crystal, space group, functional, remark, highest-frequency Γ mode without LO–TO splitting [cm⁻¹]
Ca2AlH7, "C2/c, no. 15", ML-r2SCAN, without LO-TO splitting, 1638
ScIr2Ge2, "I4/mmm, no. 139", ML-r2SCAN, without LO-TO splitting, 306
NaMn(SeO4)2, "P21, no. 4", ML-r²SCANh, without LO-TO splitting, 976
Y2TiO5, Pnma, ML-r2SCAN, without LO-TO splitting, 841